A fitted model's guesses for materials that may not exist (not first-principles results)

Calculations on Ca4Zn3Mo4 (space group C2/m, no. 12) with ML-DFT-r2SCAN yield a Debye temperature of 287 K.
Calculations on ZnNiF4 (space group C2/c, no. 15) with ML-r2SCAN+U yield a Debye temperature of 396 K.
With ML-DFT-r2SCAN, we obtain for Hf2MoAs (space group R-3m, no. 166) a Debye temperature of 310 K.
Calculations on Sr2VTeO6 (space group R3, no. 146) with ML-DFT-r2SCAN yield a Debye temperature of 402 K.
Calculations on Zr4Al2S (space group I-42d, no. 122) with ML-DFT-r2SCAN yield a Debye temperature of 375 K.
With ML-DFT-r2SCAN, we obtain for Sr6YAl(GdO3)6 (space group R-3, no. 148) a Debye temperature of 403 K.
With ML-DFT-r2SCAN, we obtain for CoRh6Mo5 (space group Immm, no. 71) a Debye temperature of 476 K.
Calculations on SrPdIr2Ga4 (space group R-3m, no. 166) with ML-DFT-r2SCAN yield a Debye temperature of 271 K.
Calculations on Mg2HfIn (space group P4/mmm, no. 123) with ML-DFT-r2SCAN yield a Debye temperature of 323 K.
Calculations on NaMo3Se3 (space group P6_3/m, no. 176) with ML-DFT-r2SCAN yield a Debye temperature of 226 K.
Calculations on Hf2TiNbC4 (space group P2/m, no. 10) with ML-DFT-r2SCAN yield a Debye temperature of 671 K.
With ML-DFT-r2SCAN, we obtain for Sc6Si2Sb3 (space group Cm, no. 8) a Debye temperature of 364 K.
With ML-DFT-r2SCAN, we obtain for GdRhTe (space group P6_3mc, no. 186) a Debye temperature of 231 K.
With ML-DFT-r2SCAN, we obtain for K2RbSbP2F18 (space group R-3, no. 148) a Debye temperature of 206 K.
Calculations on Ti4TaN4 (space group I4/m, no. 87) with ML-DFT-r2SCAN yield a Debye temperature of 697 K.
Calculations on V3CO3 (space group P2_1/m, no. 11) with ML-DFT-r2SCAN yield a Debye temperature of 702 K.